Machine-learning estimates, not calculations

| Formula | Symmetry | System | Method | Remark | Result |
|---|---|---|---|---|---|
| wurtzite GaN | - | complex of a Be_i interstitial and a Be_i interstitial | estimated HSE06 | - | binding energy evaluated at the conduction band's bottom -0.05 eV |
| monoclinic HfO2 | - | first-neighbour pair formed by W occupying one Hf site and one C atom in place of a host O atom | ML-predicted HSE06 | shallow levels aren't counted | -1/-2 level relative to the VBM 4.77 eV |
| hexagonal La2O3 | P-3m1 | N_i interstitial beside a chlorine interstitial | ML-estimated HSE06 | - | reaction energy gain for Cl_i(+1) + N_i(+2) → Cl_i–N_i(+3) 0.32 eV |
| theta-Al2O3 | C2/m | Li on Al's site next to a vacancy of Al | ML-predicted HSE06 | - | binding energy of the neutral pair 1.05 eV |
| 4H-SiC | - | substitutional Sc on the C sublattice paired with interstitial F | surrogate HSE06 | - | complex binding energy for total charge +1 2.31 eV |
| beta-Ga2O3 | C2/m | C_O-Fe_i pair | surrogate HSE06 | - | binding energy evaluated at the conduction band's bottom 0.9 eV |
| monoclinic ZrO2 | P21/c | Cd on Zr's site next to Li on Zr's site | estimated HSE06 | shallow levels aren't counted | E(+1/0) − E_VBM 0.7 eV |
| silicon | - | palladium substituting for silicon next to platinum substituting for silicon | ML-predicted HSE06 | shallow levels aren't counted | +1/0 level, VBM-referenced 0.27 eV |
| wurtzite AlN | P63mc | W_Al-H_i complex | ML-estimated HSE06 | - | neutral binding energy 3 eV |
| bulk 2H-WS2 | - | complex of Nb replacing a W atom and a Cu atom at an interstitial site | estimated HSE06 | - | binding energy (positive if they attract) (between neutral defects) 1.89 eV |
| β-Si3N4 | - | P atom occupying a Si site next to Se on the N site | ML-predicted HSE06 | shallow levels aren't counted | 0/-2 ionization level above the VBM 4.44 eV |
| diamond | - | Cl substituting for C and substitutional Be on the C site side by side | surrogate HSE06 | - | binding energy (positive if they attract) (between neutral defects) 8.24 eV |
| alpha-quartz SiO2 | P3221 | As on the Si site paired with an extra, interstitial Fe atom | surrogate HSE06 | - | reaction energy gain for As_Si(+1) + Fe_i(+1) → As_Si–Fe_i(+2) -1.18 eV |
| cubic Sc2O3 | - | Mn_Sc-Na_i pair | surrogate HSE06 | - | pair binding energy at total charge +3 -0.28 eV |
| quartz-type GeO2 | - | Nb on Ge's site next to interstitial Cr | ML-estimated HSE06 | - | binding energy in the neutral charge state 0.89 eV |
| LaAlO3 | R-3c | interstitial Pt atom in charge state +4, rhombohedral | ML-HSE06 | - | diffusion barrier 2.98 eV |
| germanium | - | 1NN complex of the Pd_Ge substitutional defect with C on the Ge sublattice | ML-predicted HSE06 | - | binding energy (positive if they attract) (Fermi level at the valence band's top) 0.4 eV |